Surrogate-model predictions

We ran ML-HSE06 on lanthanum replacing a hafnium atom beside substitutional barium on the hafnium sublattice in monoclinic HfO2 and found that its stabilization energy of the pair in Ba_Hf(+1) + La_Hf(0) → Ba_Hf–La_Hf(+1) is 0.46 eV.